AlGaCuAgS4 (space group I-4, tetragonal) by ML-DFT-r2SCAN => average linear thermal expansivity at T = 300 K 8.2 ×10⁻⁶ K⁻¹